Estimates, from a fitted model

# ML-estimated band gap [electron-volts]
KNaTi0.95Pt0.05O3, 3.4
LuZnTeO, 2.0
Zn1.089Cu0.011Ho1.8Ge0.1O4, 4.5
Lu0.2Er0.8VO4, 3.7
MnO7Rb2Ta2, 3.0
SiTe0.04S1.96, 3.2
MgNi2O3, 3.8
CdCsLaSe3, 2.7